Surrogate-model predictions

{"formula": "4H-CSi", "sg": "P63mc", "case": "Cr_C–Ga_Si center", "xc": "ML-predicted HSE06", "remark": "shallow levels aren't counted", "(0/+) CTL above the VBM [eV]": 1.62}
{"formula": "monoclinic HfO2", "sg": "P21/c", "case": "W on Hf's site next to interstitial Cu", "xc": "surrogate HSE06", "remark": "shallow levels aren't counted", "(3+/4+) CTL above the VBM [eV]": 1.73}
{"formula": "h-BN", "case": "Al_B–Cl_N center", "xc": "ML-HSE06", "remark": "shallow levels aren't counted", "(0/+) CTL above the VBM [eV]": 3.54}
{"formula": "α-Al2O3", "sg": "R-3c", "case": "Be_Al–H_i center", "xc": "ML-HSE06", "remark": "shallow levels aren't counted", "(2-/0) CTL above the VBM [eV]": 6.25}
{"formula": "alpha-quartz SiO2", "sg": "P3221", "case": "Zn on Si's site next to interstitial F", "xc": "estimated HSE06", "remark": "shallow levels aren't counted", "(0/+) CTL above the VBM [eV]": 0.68}
{"formula": "HfO4Zr", "sg": "Pc", "case": "v_Hf–N_i center, atomically ordered alloy", "xc": "estimated HSE06", "remark": "shallow levels aren't counted", "(-/+) CTL above the VBM [eV]": 1.98}
{"formula": "wurtzite AlN", "sg": "P63mc", "case": "Zr on Al's site next to interstitial Mn", "xc": "ML-predicted HSE06", "remark": "shallow levels aren't counted", "(3+/4+) CTL above the VBM [eV]": 0.18}
{"formula": "β-Ga2O3", "sg": "C2/m", "case": "F_i–H_i center", "xc": "ML-HSE06", "remark": "shallow levels aren't counted", "(0/+) CTL above the VBM [eV]": 0.7}